Compound & Symmetry & Theory & Reflectivity at the dip wavelength [%] \\
\hline
YIrAu & Pnma, orthorhombic & ML-DFT-r2SCAN & 50.7 \\
Ca3La5Ga2Ag8Ru & P4/mmm & ML-DFT-r2SCAN & 47.4 \\
V3Co10Sn5Pd2 & R3m, rhombohedral & ML-DFT-r2SCAN & 52.3 \\
ErGaIn2 & Cmcm & ML-DFT-r2SCAN & 64.0 \\
V2GaSn & I4/mcm, tetragonal & ML-DFT-r2SCAN & 47.3 \\
La4Zn10InAg & Cmmm, orthorhombic & ML-DFT-r2SCAN & 56.3 \\
Sr2Pt3Pd4Sn & P-4m2, tetragonal & ML-DFT-r2SCAN & 49.4 \\
CaCe3Se4 & Pm-3m, cubic & ML-r2SCAN+rVV10 & 10.5 \\
Mg4PdZn2Au & R-3m, rhombohedral & ML-DFT-r2SCAN & 73.8 \\
TeAuNiSn2 & Pmmm, orthorhombic & ML-DFT-r2SCAN & 54.2 \\
Ca2Ge2Si & C2/m, monoclinic & ML-DFT-r2SCAN & 40.2 \\
Mg3GeGa2 & P4/mmm, tetragonal & ML-DFT-r2SCAN & 58.4 \\
FeVCa2 & P-4m2, tetragonal & ML-r2SCAN+rVV10 & 46.0 \\
NbBIrZr & F-43m, cubic & ML-DFT-r2SCAN & 47.2 \\
Zr3In2 & P4/mmm, tetragonal & ML-DFT-r2SCAN & 45.1 \\
RuOCl & P4_12_12, tetragonal & ML-DFT-r2SCAN & 26.4 \\
MgPd2Al2 & P4/mbm & ML-DFT-r2SCAN & 55.5 \\
Ba3Ge2Se & Immm, orthorhombic & ML-DFT-r2SCAN & 29.1 \\
MoSc2Pd & P4/mmm & ML-DFT-r2SCAN & 46.1 \\
Y2NbIr3Si4 & P-4m2, tetragonal & ML-DFT-r2SCAN & 45.1 \\
Rh7In & Fm-3m, cubic & ML-DFT-r2SCAN & 64.3 \\
Ca2Mg2Mn3InCu8 & P4/mmm, tetragonal & ML-DFT-r2SCAN & 48.7 \\
Zr9Re2RuN7 & Cmc2_1, orthorhombic & ML-DFT-r2SCAN & 44.5 \\
La2Ni2SiC & R-3m, rhombohedral & ML-DFT-r2SCAN & 43.4 \\